Machine-learning estimates, not calculations

| Formula | Functional | Remark | W_sep [J m⁻²] |
|---|---|---|---|
| Fm-3m Ni(110) on I4/mcm Pt3Ge(211) | surrogate r2SCAN+rVV10 | - | 3.79 |
| TiSi₂(010) [Cmcm]/TaVO₅(100) interface | surrogate r2SCAN+rVV10 | this method failed a lab check: work of separation | 1.06 |
| NbPd₃(112)/Ba₂PbO₄(110) interface | surrogate r2SCAN+rVV10 | this method failed a lab check: work of separation | 2.87 |
| Pnnm FeP2(010) on R-3c Fe2O3(01-12) | surrogate r2SCAN+rVV10 | - | 1.53 |